Estimated by a model fitted to DFT

With ML-predicted r2SCAN+rVV10, we obtain for zircon-type GdVO4(100) on scheelite-type ZrGeO4(112) an interface separation energy of 1.84 J/m^2. Calculations on L12 Ni3Si(100) on CsCl-type TbZn(110) with ML-predicted r2SCAN+rVV10 yield an interface separation energy of 3.82 J/m^2. With ML-predicted r2SCAN+rVV10, we obtain for the Ce(111)–SrVO3(110) (cubic perovskite type) interface (remark: this method has passed no lab check, and failed one on pairs that react) a work of interfacial separation per unit area of 2.66 J/m^2. With ML-predicted r2SCAN+rVV10, we obtain for orthorhombic P(010) on antifluorite Mg2Si(110) an interface separation energy of 0.79 J/m^2. Calculations on tetragonal CoPt(001) on tetragonal PbF4(001) with ML-predicted r2SCAN+rVV10 (remark: this method failed a lab check: work of separation) yield an interface separation energy of 2.6 J/m^2. With ML-predicted r2SCAN+rVV10, we obtain for rhombohedral Sb2Te3(0001) on cubic CsF(110) an interface separation energy of 0.21 J/m^2. Calculations on P6/mmm La10Si8O3(10-10) on P63/mmc ZrNi3(0001) with ML-predicted r2SCAN+rVV10 yield an interface separation energy of 2.76 J/m^2. With ML-predicted r2SCAN+rVV10, we obtain for P63/mmc Cd(0001) on Fm-3m DyH2(110) an interface separation energy of 1.15 J/m^2. Calculations on cubic CoAl(100) on β-ThCl4(101) with ML-predicted r2SCAN+rVV10 (remark: this method failed a lab check: work of separation) yield an interface separation energy of 1.56 J/m^2. Calculations on rhombohedral SrSn2As2(0001) on cubic LaSe(100) with ML-predicted r2SCAN+rVV10 yield an interface separation energy of 0.74 J/m^2. Calculations on Cmcm CrB(010) on P-3m1 Ge2Sb2Te5(0001) with ML-predicted r2SCAN+rVV10 (remark: this method failed a lab check: work of separation) yield an interface separation energy of 2.01 J/m^2. Calculations on orthorhombic PdSi(101) on CsCl-type LiTl(110) with ML-predicted r2SCAN+rVV10 yield an interface separation energy of 1.83 J/m^2. Calculations on rhombohedral BaSnF6(01-12) on tetragonal AgLaOS(102) with ML-predicted r2SCAN+rVV10 yield an interface separation energy of 0.59 J/m^2. Calculations on orthorhombic CoGe2(110) on tetragonal CuGaSe2(101) with ML-predicted r2SCAN+rVV10 (remark: this method failed a lab check: work of separation) yield an interface separation energy of 1.4 J/m^2. Calculations on Pm-3m TiRe(100) on Fm-3m TaN(100) with ML-predicted r2SCAN+rVV10 yield an interface separation energy of 7 J/m^2. Calculations on orthorhombic CaTiO3(010) on trigonal CaI2(0001) with ML-predicted r2SCAN+rVV10 yield an interface separation energy of 0.31 J/m^2.